Estimates for ideal, clean interfaces

{"compound": "Cu2CdGeTe4(001) [I-42m] covered by Sr2Nb5O9(001) [P4/mmm]", "method": "surrogate r2SCAN+rVV10", "remark": "this method failed a lab check: work of separation", "work of separation [J/m²]": 1.04}
{"compound": "Fm-3m VN(100) on Cmcm ZrSi2(021)", "method": "surrogate r2SCAN+rVV10", "work of separation [J/m²]": 1.45}